Machine-learning estimates, not calculations

Compound; Method; Remark; Interface separation energy [J/m²]
TiAl(101) on HfSi2(111) (C49 structure); ML-r2SCAN+rVV10; this method has passed no lab check, and failed one on pairs that react; 3.2